Properties predicted by machine learning for real and hypothetical materials (not simulated directly):

Calculations on a S-on-Cs antisite defect (S<sub>Cs</sub>) in Cs<sub>4</sub>K<sub>4</sub>Pd<sub>3</sub>PtS<sub>8</sub> (P2<sub>1</sub>, no. 4) (in the growth regime where the defect forms most readily) with ML-r2SCAN+rVV10 with HSE06 band edges (remark: further charges may be stable) yield a formation energy with the Fermi level at midgap of 1.55 eV.
With ML-DFT-r2SCAN, we obtain for amorphous Si53La33Mg14 oxide (remark: a learned potential made the glass) a static relative permittivity ε<sub>r</sub> of 11.4.
Calculations on YCaS (Pmmn, no. 59) with ML-DFT-HSE06 yield a predicted VBM–CBM gap of 0.00 eV.
With ML-DFT-r2SCAN, we obtain for Li<sub>2</sub>CdZnF<sub>6</sub> (R3, no. 146) (remark: without LO-TO splitting) a top zone-centre optical mode of 515 cm-1.